Surrogate-model predictions

- W₂B(101) with an YGa₂(0001) overlayer: ML-estimated r2SCAN+rVV10 work of separation 3.44 J/m²
- CuInTe₂(110) with a HfSiS(001) overlayer: ML-estimated r2SCAN+rVV10 (remark: this method failed a lab check: work of separation) work of separation 0.23 J/m²
- Im-3m Fe(100) on P63/mmc MoS2(0001): ML-estimated r2SCAN+rVV10 (remark: this method failed a lab check: work of separation) work of separation 1.75 J/m²
- MoC(101̄0) (tungsten carbide type) with a Cu₃Au(111) overlayer: ML-estimated r2SCAN+rVV10 (remark: this method has passed no lab check, and failed one on pairs that react) work of separation 3.3 J/m²
- SrTiN₂(001) with a Pd₃Sn(110) overlayer: ML-estimated r2SCAN+rVV10 (remark: this method failed a lab check: work of separation) work of separation 1.95 J/m²
- KLaS₂(101̄4) with a LaPd₃(110) overlayer: ML-estimated r2SCAN+rVV10 (remark: this method failed a lab check: work of separation) work of separation 1.38 J/m²
- Ca₃PN(110) with an Ag₂SO₄(011) overlayer: ML-estimated r2SCAN+rVV10 work of separation 1.94 J/m²
- Ba₃GeO(010) with an YZn(100) overlayer: ML-estimated r2SCAN+rVV10 (remark: this method failed a lab check: work of separation) work of separation 1.04 J/m²